Neither calculated nor measured, every value below is a machine-learned model's estimate of what the named method would find. Some random noise has been added.

For a substitutional oxygen impurity at the carbon site paired with a substitutional gallium impurity at the silicon site in 3C-SiC (#216), ML-HSE06 gives the binding energy (positive if they attract) (between neutral defects) as 3.3 eV.
The table lists the ML-HSE06 E_b (energy released on pairing) for neutral defects for Cl on O's site next to Cl on O's site in Cu2O (Pn-3m) as 0.76 eV.
In this work, the binding energy (positive if they attract) (between neutral defects) for a Se_N-As_Ga pair in gallium nitride at the ML-HSE06 level is about -0.09 eV.
ML-HSE06 predicts the complex binding energy (positive = bound) for neutral defects for the magnesium-aluminum pair (Mg_Ga–Al_i) in zinc blende gallium antimonide (F-43m) to be about 1.68 eV.
Method: ML-HSE06; property: association energy (positive if bound) for neutral pair from neutral constituents; structure: Hf on Sc's site next to interstitial Na in cubic Sc2O3 (Ia-3); value: 0.35 eV.
The predicted pair binding energy (neutral defects, energy cost of separating the pair) for a Sc-for-Zr substitution neighboring a F-for-O substitution (Sc_Zr–F_O) in ordered Hf0.5Zr0.5O2 (#7, chemically ordered alloy), using ML-HSE06, is 5.2 eV.
Within ML-HSE06, the binding energy (positive if they attract) (between neutral defects) for Au on C's site next to Hf on C's site in C (Fd-3m) comes to 1.4 eV.
Our ML-HSE06 estimate of the binding energy (positive if they attract) (between neutral defects) for vanadium at an interstitial site paired with zirconium-site zinc in monoclinic O₂Zr is about 6.1 eV.
When a vacancy of Se next to As on Zn's site in zinc-blende ZnSe (F-43m) is treated with ML-HSE06, the pairing energy (positive if bound) for neutral defects is about 2.6 eV.
In ML-HSE06, the pair binding energy (> 0 is attractive) for neutral defects associated with C on N's site next to Zn on B's site in BN (F-43m) is 0.98 eV.
The E_bind (positive = bound) for neutral pair from neutral constituents that ML-HSE06 assigns to a F interstitial neighboring a H interstitial in ZnGaInO₄ (P2/m, No. 10, an ordered alloy) is 3.3 eV.
For the Mg–W complex (Mg_Zn–W_Zn) in zinc-blende ZnTe, ML-HSE06 gives the pair binding energy (positive if bound) for neutral pair from neutral constituents as 0.74 eV.
Modelling a Ti interstitial defect adjacent to an As-for-Si substitution in 3C-SiC (F-43m) with ML-HSE06, one finds that the binding energy E<sub>b</sub> for neutral defects (energy released on pairing) is 1.2 eV.
In the ML-HSE06 description of iron on the aluminum site complexed with tellurium on the arsenic site in AlAs, the E_b for neutral pair from neutral constituents (energy released on pairing) is 0.8 eV.
For a W–B defect pair (W_i–B_C) in diamond (C), ML-HSE06 gives the pairing energy for neutral defects (isolated defects minus complex) as about 5.5 eV.
Within ML-HSE06, the neutral-state binding energy for the nearest-neighbour configuration of Zn substituting for Mo and an extra Ti atom on the monolayer in single-layer MoSe2 comes to 4.3 eV.
In this work, the binding energy (positive if they attract) (between neutral defects) for Ta on Zr's site next to interstitial Ti in monoclinic ZrO2 (P21/c) at the ML-HSE06 level is 0.3 eV.
